Estimates for ideal, clean interfaces

According to ML-estimated r2SCAN+rVV10, SiC2N4(100) (Pn-3m) with a Ba2Nb5O9(001) (P4/mmm) overlayer (remark: this method failed a lab check: work of separation) has a work of separation W_sep of 1.7 J/m^2.

At the ML-estimated r2SCAN+rVV10 level, arsenic telluride (100) (C2/m) with a dirhodium phosphide (111) (Fm-3m) overlayer (remark: this method failed a lab check: work of separation) shows a work of separation W_sep of 1 J/m^2.

According to ML-estimated r2SCAN+rVV10, Cu(001) on NbSi2(0001) (C40 structure) (remark: this method has passed no lab check, and failed one on pairs that react) has a work of separation W_sep of 3.6 J/m^2.

At the ML-estimated r2SCAN+rVV10 level, Fd-3m Bi2Sn2O7(110) on R-3c LaAlO3(10-14) shows a work of separation W_sep of 1.3 J/m^2.

At the ML-estimated r2SCAN+rVV10 level, Pm-3m ScPd3(111) on Pm-3m NdHg(111) shows a work of separation W_sep of 2.8 J/m^2.

At the ML-estimated r2SCAN+rVV10 level, Pnnm PtGe2(101) on Pm-3m ZrRh3(100) shows a work of separation W_sep of 3.8 J/m^2.

At the ML-estimated r2SCAN+rVV10 level, lithium chloride (100) (Fm-3m) with a magnesium iodide (0001) (P-3m1) overlayer shows a work of separation W_sep of 0.2 J/m^2.

At the ML-estimated r2SCAN+rVV10 level, carbon(100) (Fd-3m) with a potassium zinc fluoride (100) (Pm-3m) overlayer shows a work of separation W_sep of 0.9 J/m^2.

According to ML-estimated r2SCAN+rVV10, potassium(110) on a zirconia(100) (polar orthorhombic hafnia type) substrate (remark: this method failed a lab check: a work of adhesion's change between two substrates) has a work of separation W_sep of 0.8 J/m^2.

At the ML-estimated r2SCAN+rVV10 level, Pm-3m YAg(100) on Fm-3m Pt(111) shows a work of separation W_sep of 5.1 J/m^2.

According to ML-estimated r2SCAN+rVV10, magnesium silicon nitride (120) (Pna21) with a carbon(0001) (P63/mmc) overlayer (remark: this method failed a lab check: work of separation) has a work of separation W_sep of 0.5 J/m^2.

At the ML-estimated r2SCAN+rVV10 level, zinc oxide (0001)A (P63mc) with a rubidium selenide (111) (Fm-3m) overlayer shows a work of separation W_sep of 0.7 J/m^2.

According to ML-estimated r2SCAN+rVV10, beryllium selenide (111)A (F-43m) with a pentatitanium trisilicide (0001) (P63/mcm) overlayer (remark: this method failed a lab check: work of separation) has a work of separation W_sep of 2.4 J/m^2.

At the ML-estimated r2SCAN+rVV10 level, Fm-3m LaTe(100) on F-43m InP(110) (remark: this method failed a lab check: work of separation) shows a work of separation W_sep of 1 J/m^2.

According to ML-estimated r2SCAN+rVV10, Na2HgO2(001) (I4/mmm) with a tungsten disilicide (101) (I4/mmm) overlayer (remark: this method failed a lab check: work of separation) has a work of separation W_sep of 0.8 J/m^2.

According to ML-estimated r2SCAN+rVV10, OsAs2(010) (Pnnm) with an erbium antimonide (100) (Fm-3m) overlayer (remark: this method failed a lab check: work of separation) has a work of separation W_sep of 1.2 J/m^2.

According to ML-estimated r2SCAN+rVV10, copper gallium diselenide (101) (I-42d) with a tungsten disilicide (101) (I4/mmm) overlayer (remark: this method failed a lab check: work of separation) has a work of separation W_sep of 1.3 J/m^2.

At the ML-estimated r2SCAN+rVV10 level, SRO(100) (Pnma) with a Sc3InN(110) (Pm-3m) overlayer shows a work of separation W_sep of 3.2 J/m^2.

According to ML-estimated r2SCAN+rVV10, titanium nickel tin (110) (F-43m) with a tungsten mononitride (10-10) (P-6m2) overlayer (remark: this method failed a lab check: work of separation) has a work of separation W_sep of 2.3 J/m^2.

At the ML-estimated r2SCAN+rVV10 level, lanthanum oxytelluride (103) (I4/mmm) with a ruthenium aluminide (110) (Pm-3m) overlayer (remark: this method failed a lab check: work of separation) shows a work of separation W_sep of 1.5 J/m^2.

At the ML-estimated r2SCAN+rVV10 level, tantalum nitride (10-10) (P-6m2) with a carbon(0001) (P63/mmc) overlayer shows a work of separation W_sep of 0.5 J/m^2.

At the ML-estimated r2SCAN+rVV10 level, I4/mmm ZrAl3(001) on Immm V3B4(001) shows a work of separation W_sep of 4.1 J/m^2.

At the ML-estimated r2SCAN+rVV10 level, antimony trisulfide (100) (Pnma) with a MgPd(111) (Pm-3m) overlayer (remark: this method failed a lab check: work of separation) shows a work of separation W_sep of 1.5 J/m^2.

According to ML-estimated r2SCAN+rVV10, Ti6Ge5(011) (Ibam) with a diplatinum silicide (100) (I4/mmm) overlayer has a work of separation W_sep of 3.5 J/m^2.